Surrogate-model predictions

## Im-3m Nb(100) on F-43m HfPdSn(100)
ML-estimated r2SCAN+rVV10 results
remark: this method failed a lab check: work of separation
work of separation: 3 J/m²